Calculated results with some random noise added

monoclinic HfO2 [P21/c], complex of Si replacing a Hf atom and Sr on the Hf site / approximate HSE06 (remark: the host may rearrange around Si_Hf–Sr_Hf(0); the host may rearrange around Sr_Hf(0)) / stabilization energy of the pair in Si_Hf(0) + Sr_Hf(0) → Si_Hf–Sr_Hf(0) 1.9 eV